Learned estimates of DFT results for known or invented materials (not first-principles results):

We ran ML-r2SCAN, quasi-harmonic to first order on CoScN<sub>2</sub> (No. 129) and found that its average linear CTE at 300 K (r2SCAN) is 7.9 ppm/K.
When CoNbYBa<sub>2</sub>O<sub>8</sub> (No. 1) is calculated with ML-r2SCAN+U, the formation energy from the elements is -2.88 eV/atom.
When amorphous Si70Ge20Sn10 oxide is calculated with ML-r2SCAN+rVV10 (remark: a learned potential made the glass), the Young's modulus of elasticity is 62 GPa.
When cesium fluorosilicate (No. 225) is calculated with ML-GW (G₀W₀@r2SCAN), the predicted band gap is 11.26 eV.
We ran ML-HSE06 on Ga<sub>2</sub>Y<sub>20</sub>GeTeS<sub>38</sub> (No. 115) and found that its predicted band gap is 1.29 eV.
We ran ML-r2SCAN on a neutral calcium vacancy defect in NiCaSi<sub>3</sub> (No. 107) (Ca-rich) and found that its formation enthalpy is 3.27 eV.
When Ni<sub>2</sub>FeV<sub>9</sub>Mn<sub>6</sub> (No. 9) is calculated with ML-r2SCAN, the formation energy from the elements is -0.12 eV/atom.
When the interface between Au(111) and MgSiN<sub>2</sub>(100) is calculated with ML-r2SCAN+rVV10 (remark: this method failed a lab check), the separation work is 1.55 J m⁻².
When the interface between Mg(0001) and NbN(001) is calculated with ML-r2SCAN+rVV10 (remark: this method failed a lab check), the separation work is 1.33 J m⁻².
When TaAg<sub>3</sub>Se<sub>3</sub>S (No. 160) is calculated with ML-r2SCAN and r2SCAN+rVV10, the static dielectric constant κ is 5.24.
When PtS<sub>2</sub> monolayer/NbS<sub>2</sub> is calculated with ML-r2SCAN+rVV10 with HSE06 band edges (remark: this method failed a lab check), the n-type Schottky barrier is 1.78 eV.
When germanium disulfide (No. 43) is calculated with ML-r2SCAN+rVV10, the electron effective mass m* is 1.79 m₀.
We ran ML-r2SCAN+rVV10 on Au<sub>5</sub>CuSe<sub>3</sub> (No. 12) and found that its modulus of rigidity (G) is 14.2 GPa.
We ran ML-r2SCAN, quasi-harmonic to first order on Ti10CuSn7 (Amm2) and found that its average linear CTE at 300 K (r2SCAN) is 10.3 ppm/K.
When VSbO<sub>5</sub> (No. 14) is calculated with ML-r2SCAN+U, the electron effective mass m* is 1.46 m₀.
When La2Y5Sc5Zn12 (P4/mmm) is calculated with ML-r2SCAN, the ω<sub>p</sub> is 3.11 eV.
When PtCu<sub>9</sub>Li<sub>2</sub>S<sub>9</sub> (No. 28) is calculated with ML-r2SCAN (remark: without LO-TO splitting), the maximum zone-center phonon frequency (no LO-TO splitting) is 424 cm⁻¹.
We ran an ML model of the study of adsorption in HSE06 (starting from r2SCAN's structures) on the Ga<sub>2</sub>MgCu<sub>3</sub>Ir<sub>8</sub>Ge<sub>5</sub> (012) surface (No. 6) and found that its HSE06 ΔE<sub>ads</sub>(O) is 0.49 eV.
We ran ML-r2SCAN on the SnCaGeO<sub>5</sub> (001) surface (No. 2) and found that its surface formation energy is 1.20 J m⁻².
When MgLaI<sub>5</sub> (No. 63) is calculated with ML-r2SCAN+rVV10, the modulus of rigidity (G) is 9.1 GPa.
We ran ML-r2SCAN+rVV10 on Sr2MgTl3SbP12 (Cmc21) (at 300 K) and found that its isotopically pure lattice thermal conductivity is 0.73 W m⁻¹ K⁻¹.
We ran ML-r2SCAN on Al<sub>5</sub>Rh<sub>4</sub>Ta (No. 194) and found that its predicted band gap is 0.00 eV.
When Pt3Sn7 (Im-3m) is calculated with ML-r2SCAN, the ω<sub>p</sub> is 3.48 eV.
We ran ML-r2SCAN on In<sub>3</sub>IrSr<sub>4</sub> (No. 123) and found that its modulus of rigidity (G) is 19.2 GPa.
We ran ML-r2SCAN+rVV10 with HSE06 band edges on MgCl<sub>2</sub>(0001)/YTaO<sub>4</sub>(010) and found that its VBO (MgCl<sub>2</sub> − YTaO<sub>4</sub>) is -0.44 eV.
When Sc<sub>4</sub>Y<sub>5</sub> (No. 12) is calculated with ML-r2SCAN, the ω<sub>p</sub> is 1.81 eV.
When Hf(0001)/hexagonal BN(0001), coincidence cell 2 is calculated with ML-r2SCAN+rVV10 with HSE06 band edges (remark: this method failed a lab check), the n-type Schottky barrier is 2.11 eV.
We ran ML-r2SCAN+rVV10 on amorphous Si63Ba28P9 oxide (remark: a learned potential made the glass) and found that its mass density is 3.40 g/cm^3.
We ran ML-r2SCAN on AlNiLa (No. 189) (remark: without LO-TO splitting) and found that its maximum zone-center phonon frequency (no LO-TO splitting) is 269 cm⁻¹.
We ran ML-HSE06 + SOC on the Al<sub>0.6875</sub>In<sub>0.3125</sub>N/In<sub>0.125</sub>Al<sub>0.75</sub>Ga<sub>0.125</sub>N interface grown on GaN(0001) (remark: this method failed a lab check) and found that its CBO (In<sub>0.125</sub>Al<sub>0.75</sub>Ga<sub>0.125</sub>N − In<sub>0.3125</sub>Al<sub>0.6875</sub>N) is 0.72 eV.
When PdSrAs<sub>3</sub> (No. 63) is calculated with ML-r2SCAN+rVV10, the ω<sub>p</sub> is 3.83 eV.
We ran ML-r2SCAN+rVV10 on a film of Mo<sub>2</sub>GaC(0001) on RbBr(100) (remark: this method failed a lab check) and found that its ideal work of separation (W<sub>sep</sub>) is 0.57 J m⁻².